Task: estimate the ML-r²SCAN+U result for Mn2ThF8 in I-4.
Answer: electron effective mass 10.7 m_e

Q: What does an ML model of a learned potential give for amorphous Al49Mg43Si8 oxide?
A: The density is 2.83 g/cm³.

Task: estimate the ML-r2SCAN result for the largely disordered BeIr–a-Al$_{2}$O$_{3}$ interface, interfacial oxygen 2 nm⁻² (remark: a learned potential made the glass; this method failed a lab check).
Answer: effective work function 4.62 eV

Task: estimate the ML model of the study of a defect (r²SCAN, against HSE06's band edges) result for In-site Pt in indium oxide in Ia$\bar{3}$, cubic (remark: further charges may be stable).
Answer: defect's formation energy in mid-gap, under the growth that favours it 0.04 eV

Q: What does ML-r²SCAN with HSE06 band edges give for the Sn vacancy in Zn$_{2}$Ag$_{4}$SnGeSe$_{8}$ in Pnma, orthorhombic (optimal growth conditions for forming the defect) (remark: further charges may be stable)?
A: The formation energy with Fermi level in mid gap is 2.02 eV.

Task: estimate the ML-r2SCAN result for MoMg on amorphous Al2O3 (remark: a learned potential made the glass; this method failed a lab check).
Answer: effective work function 3.42 eV

Task: estimate the ML-r²SCAN+rVV10 result for WMoSSe$_{3}$ in P$\bar{1}$, triclinic (temperature: 300).
Answer: mean lattice thermal conductivity with one isotope of each element at 300 K by the Boltzmann equation in r2SCAN 38 W/(m K)

Q: What does ML-r²SCAN with HSE06 band edges give for the ScPd$_{2}$Ga/AlGaN$_{2}$(000$\bar{1}$) interface (remark: this method failed a lab check)?
A: The electron barrier is 1.60 eV.

Task: estimate the ML-r2SCAN result for WPt$_{3}$ in Pmmn, orthorhombic (remark: without LO-TO splitting).
Answer: highest zone-center phonon 185 cm-1

Q: What does ML-r2SCAN give for AgO_x-inserted amorphous SiO$_{2}$/HfO$_{2}$ (remark: a learned potential made the glass; this method failed a lab check; the HfO2 is largely crystalline)?
A: The threshold shift is -0.945 V.

Task: estimate the ML-HSE06 result for OsCO4 in Im-3.
Answer: estimated band gap 1.20 eV

Task: estimate the ML-HSE06 result for Sn-site Er in Sr$_{2}$Sn in Pnma, orthorhombic (remark: further charges may be stable; 4f levels left out).
Answer: transition level above valence band (0/-1) 0.54 eV